## Ca2TiIr3P4 (P-3m1)
ML-r2SCAN results
real part of the dielectric function at 633 nm: 0.5